Approximate values from a learned model.

Formula	Space group	Functional	Bulk modulus B [GPa]
Au1 N1 Y2	P6<sub>3</sub>/mmc	ML-r2SCAN	104